Estimated by a model fitted to DFT

| crystal | theory | remark | work of separation W_sep [J m⁻²] |
|---|---|---|---|
| film of orthorhombic Rh₂O₃(100) on TiO₂(112) [I4₁/amd] | surrogate r2SCAN+rVV10 | - | 1.87 |
| film of cubic FeRh(100) on orthorhombic Pt₂Ge₃(100) | surrogate r2SCAN+rVV10 | - | 3.49 |
| film of hexagonal InN(112̄0) on ilmenite-type CaSnO₃(011̄2) | surrogate r2SCAN+rVV10 | - | 2.4 |
| film of A15 Nb₃Au(110) on rhombohedral KLaS₂(101̄4) | surrogate r2SCAN+rVV10 | this method failed a lab check: work of separation | 1.51 |